As discussed, the ML-estimated band gap of Ca$_{0.996}$Bi$_{0.004}$O (calcium bismuth oxide) is 6.50 eV. As discussed, the ML-estimated band gap of CsPbBrCl2 is 2.81 eV. As discussed, the ML-estimated band gap of NaFe0.28Zn1.72O4 is 2.06 eV. As discussed, the ML-estimated band gap of La$_2$VIO$_5$ is 2.21 eV.